Values estimated by a neural network for possibly hypothetical materials (not calculations)

Compound  Symmetry  Functional  Result
Al$_3$Pd$_4$Si  R3  ML-r2SCAN, quasi-harmonic to first order  mean linear thermal expansion coefficient at room temperature from r2SCAN 11.4 10⁻⁶/K
Zr2C  Fd-3m  ML-r2SCAN  average linear thermal expansivity at room temperature 4.9 10⁻⁶/K